Estimated by a model fitted to DFT

Q: What does estimated r²SCAN+rVV10 give for P-6m2 ZrTe(10-11) on P-31m SrSb2O6(10-11) (remark: this method failed a lab check: work of separation)?
A: The work of separation per unit area is 3.2 J m-2.

Q: What does estimated r²SCAN+rVV10 give for Cu(111) on GaN(11−20) (wurtzite structure) (remark: this method failed its lab check)?
A: The interface separation energy is 1.8 J m-2.